Machine-learning estimates, not calculations

Zr3Si(110) [P42/n]/Ta2AlC(0001) [P63/mmc] stack | ML-r2SCAN+rVV10 | work of separation: 4.56 J/m²
NdB3O6(10-1) [C2/c]/Si3Ge(110) [P-4m2] [diamond structure (100)] stack | ML-r2SCAN+rVV10 | work of separation: 0.59 J/m²
GdScO3(110) [Pnma]/La4Ti3O12(0001) [R-3] stack | ML-r2SCAN+rVV10 | work of separation: 1.91 J/m²
VRh3(110) [Pm-3m]/Li2Se(111) [Fm-3m] stack | ML-r2SCAN+rVV10 (remark: this method failed a lab check: work of separation) | work of separation: 1.63 J/m²
TaN(10-11) [P-62m]/TaAs(103) [I41md] stack | ML-r2SCAN+rVV10 | work of separation: 2.07 J/m²
HfO2(011) [Pbca]/AlPO4(10-10) [P3121] stack | ML-r2SCAN+rVV10 | work of separation: 1.61 J/m²
Pd(111)/zinc blende-type BN(110) interface | ML-r2SCAN+rVV10 (remark: this method failed its lab check) | work of separation: 1.79 J/m²
P4/mmm MnPd(110) on R-3m RbTbSe2(0001) | ML-r2SCAN+rVV10 (remark: this method failed a lab check: work of separation) | work of separation: 0.48 J/m²
YSb(100) [Fm-3m]/Ca2Pt3O8(0001) [R-3m] stack | ML-r2SCAN+rVV10 (remark: this method failed a lab check: work of separation) | work of separation: 1.3 J/m²
AlB2(0001) [P6/mmm]/ScAlO3(001) [Pnma] stack | ML-r2SCAN+rVV10 (remark: this method failed a lab check: work of separation) | work of separation: 1.64 J/m²
Ta(110) on PbWO4(001) (scheelite structure) | ML-r2SCAN+rVV10 (remark: this method failed a lab check: a work of adhesion's change between two substrates) | work of separation: 1.87 J/m²
Ru(0001) [P63/mmc]/BeTe(111)B [F-43m] stack | ML-r2SCAN+rVV10 (remark: this method failed a lab check: work of separation) | work of separation: 1.88 J/m²
WN(10-10) [P-6m2]/NiS(11-20) [R3m] stack | ML-r2SCAN+rVV10 | work of separation: 0.96 J/m²
LaH2(111) [Fm-3m]/Li3N(10-10) [P6/mmm] stack | ML-r2SCAN+rVV10 (remark: this method failed a lab check: work of separation) | work of separation: 0.94 J/m²
I4/mmm TiGa3(112) on Pbcn BiVO4(010) | ML-r2SCAN+rVV10 (remark: this method failed a lab check: work of separation) | work of separation: 1.34 J/m²
Im-3m Nb(100) on I4/mcm Fe2B(001) | ML-r2SCAN+rVV10 | work of separation: 4.67 J/m²
P6/mmm MgB2(10-11) on Cmce Ga(100) | ML-r2SCAN+rVV10 | work of separation: 1.83 J/m²
Fd-3m Bi2Ru2O7(110) on Pm-3m TiRe(110) | ML-r2SCAN+rVV10 | work of separation: 4.17 J/m²
ZrRu(111) [Pm-3m]/Y2BiO2(101) [I4/mmm] stack | ML-r2SCAN+rVV10 | work of separation: 2.27 J/m²
Na(110) [Im-3m]/TaAs2(20-1) [C2/m] stack | ML-r2SCAN+rVV10 | work of separation: 1.42 J/m²
ThP(100) [Fm-3m]/CoB(110) [Pnma] stack | ML-r2SCAN+rVV10 | work of separation: 2.91 J/m²
HfSe3(101) [P21/m]/Mg2Ge(111) [Fm-3m] stack | ML-r2SCAN+rVV10 | work of separation: 0.89 J/m²
BaAgSb(0001) [P63/mmc]/Ga2O3(0001) [R-3c] stack | ML-r2SCAN+rVV10 | work of separation: 1.03 J/m²
YGa2(10-11) [P6/mmm]/DyCl3(021) [Cmcm] stack | ML-r2SCAN+rVV10 (remark: this method failed a lab check: work of separation) | work of separation: 0.6 J/m²
HfW2(111) [Fd-3m]/TiSe2(0001) [P-3m1] stack | ML-r2SCAN+rVV10 | work of separation: 2.6 J/m²
Ce(111)/Ni2B(101) interface | ML-r2SCAN+rVV10 (remark: this method has passed no lab check, and failed one on pairs that react) | work of separation: 3.83 J/m²
Pt3Si(10-1) [C2/m]/CaAg(001) [Cmcm] stack | ML-r2SCAN+rVV10 | work of separation: 2.66 J/m²
P4/mmm CoPt(001) on I-42d CuGaTe2(103) | ML-r2SCAN+rVV10 (remark: this method failed a lab check: work of separation) | work of separation: 2.59 J/m²
TiN(100) [Fm-3m]/AcH2(111) [Fm-3m] stack | ML-r2SCAN+rVV10 | work of separation: 1.05 J/m²
Pm-3m CuAu3(110) on P42/mnm Bi2MgO6(110) | ML-r2SCAN+rVV10 (remark: this method failed a lab check: work of separation) | work of separation: 1.99 J/m²
Ta5Si3(110) [I4/mcm]/InBi(001) [P4/nmm] stack | ML-r2SCAN+rVV10 | work of separation: 2.17 J/m²
LuMg(111) [Pm-3m]/Ru(10-10) [P63/mmc] stack | ML-r2SCAN+rVV10 | work of separation: 4.08 J/m²